Lu2Si2O7 (space group P41212), Lu migration by the vacancy mechanism, charge: 3, path: the easiest; ML-r²SCAN on a learned potential's paths; diffusion barrier 2.39 eV
Zn3BO7P (space group Cm), Zn vacancy diffusion, ion charge: 2, path: the easiest; ML-r²SCAN on a learned potential's paths; diffusion barrier 0.69 eV